Calculated results with some random noise added

Q: What does approximate DFT-HSE06 give for H migration by the interstitial mechanism in HfO2 in P21/c (monoclinic, charge +1)?
A: The migration barrier in the (1 0 0) plane is 1.02 eV.

Q: What does approximate DFT-HSE06 give for an Y–La defect pair (YHf–LaHf) in zircon-type hafnium silicate (remark: a lower state of La_Hf–Y_Hf(+1) may be missing)?
A: The E_b ((La_Hf-Y_Hf)⁺ formed from La_Hf⁺ + Y_Hf⁰, > 0 is attractive) is 0 eV.